{"formula": "Sr₂Au₂Ir", "sg": "Fdd2", "xc": "ML-DFT-r2SCAN", "imaginary part of the dielectric function at 633 nm": 15}
{"formula": "wurtz-stannite Li₂CdSnS₄", "xc": "ML-DFT-r2SCAN", "vibrational Helmholtz free energy at 298 K [meV atom⁻¹]": -3}
{"formula": "Ta4Ni5Al", "sg": "P4/mmm", "xc": "ML-DFT-r2SCAN", "lowest plasmon energy [eV]": 19}
{"formula": "K₄CdV₅O₁₅Br", "sg": "P4", "xc": "ML-r2SCAN + spin-orbit coupling", "spin splitting of the valence band [meV]": 0.0}